Within ML-r2SCAN, ScPdSb (P6_3mc, #186) is found to have a ρ0 × λ of 168 ×10⁻¹⁶ Ω m².

La2Ga6GeSb (P-6, #174) was studied in ML-r2SCAN, where its ρ0 × λ equals 20.8 ×10⁻¹⁶ Ω m².

Within ML-r2SCAN, Gd5InSb2Pt3 (Cm, #8) is found to have a ρ0 × λ of 37.2 ×10⁻¹⁶ Ω m².

MnSnO2 (I422, #97) was studied in ML-r2SCAN+U, where its ρ0 × λ equals 39.1 ×10⁻¹⁶ Ω m².

Within ML-r2SCAN, MgMnNi6 (R3m, #160) is found to have a ρ0 × λ of 10.5 ×10⁻¹⁶ Ω m².

NiZnGa (Amm2, #38) was studied in ML-r2SCAN, where its ρ0 × λ equals 9.8 ×10⁻¹⁶ Ω m².

Within ML-r2SCAN, AgSn6GeAs6 (P-3, #147) is found to have a ρ0 × λ of 38.5 ×10⁻¹⁶ Ω m².

ScNi6Sn (P4/mmm) was studied in ML-r2SCAN, where its ρ0 × λ equals 17.3 ×10⁻¹⁶ Ω m².

Ba10Fe3Ag10Ir5 (Fmmm, #69) was studied in ML-r2SCAN, where its ρ0 × λ equals 44.4 ×10⁻¹⁶ Ω m².

TcO (Imma, #74) was studied in ML-r2SCAN+U, where its ρ0 × λ equals 12.1 ×10⁻¹⁶ Ω m².

Within ML-r2SCAN, NdTl3 (Pm-3m, #221) is found to have a ρ0 × λ of 12.6 ×10⁻¹⁶ Ω m².

La3Ir2O (C2/c, #15) was studied in ML-r2SCAN, where its ρ0 × λ equals 39.6 ×10⁻¹⁶ Ω m².